Rough figures, taken from calculations and perturbed at random.

Q: What is the approximate r2SCAN E_f^vac for Ta-vacancy-assisted migration of Ta-site Mn in bcc Ta? A: about 3.13 eV.
Question: For Pt-vacancy-assisted migration of Pt-site Si in fcc Pt (remark: The final single points moved r2SCAN's barrier by -0.10 eV, so it depends on the k-points, or on which electronic state a run finds), what is the E_f^vac in approximate r2SCAN? Answer: 0.18 eV.
Entry for Re migration by the vacancy mechanism in Ir (Fm-3m, fcc, on Ir's site, paired with a vacancy of Ir): approximate r2SCAN E_f^vac = 1.8 eV.
In this work, the E_f^vac for Rh-vacancy-assisted migration of Rh-site Ga in fcc Rh at the approximate r2SCAN level is about 1.7 eV.
In the approximate r2SCAN description of Ni-vacancy-assisted migration of Ni-site Cu in fcc Ni, the E_f^vac is 1.58 eV.
With approximate r2SCAN, the E_f^vac for Rh-vacancy-assisted migration of Rh-site Mo in fcc Rh is about 1.92 eV.
Entry for Pt-vacancy-assisted migration of Pt-site Mo in fcc Pt: approximate r2SCAN E_f^vac = 0.9 eV.
For the E_f^vac for Au-vacancy-assisted migration of Au-site Mg in fcc Au, the approximate r2SCAN value is about 0.27 eV.
Next is Ru-vacancy-assisted migration of Ru-site Pt in hcp Ru, where approximate r2SCAN puts the E_f^vac at 2.8 eV.
System: In migration by the vacancy mechanism in Mo (Im-3m, bcc, on Mo's site, paired with a vacancy of Mo); functional: approximate r2SCAN; E_f^vac: about 3.1 eV.
The table lists the approximate r2SCAN E_f^vac for Ti-vacancy-assisted migration of Ti-site Pt in hcp Ti as about 2.59 eV.
Within approximate r2SCAN, the E_f^vac for W-vacancy-assisted migration of W-site vanadium in bcc W comes to 3.38 eV.
